Formula  Symmetry  Theory  Highest polar LO phonon frequency [1/cm]
BaAc2In8Si6O28  No. 15  ML-r2SCAN  1051
AgBi5Se2O6  No. 9  ML-r2SCAN and r2SCAN+rVV10  595
TiPtSn  F-43m  ML-r2SCAN  253
Li5InTe3  No. 62  ML-r2SCAN+rVV10 and r2SCAN  373
MnFe2(PO4)2  P21/c  ML-r2SCAN+U and HSE06  1176
LiPu2ZnAsO7  No. 62  ML-r2SCAN+U and HSE06  774
ScAlTiO5  No. 38  ML-r2SCAN  902
NbO(AsO4)  No. 85  ML-r2SCAN  1017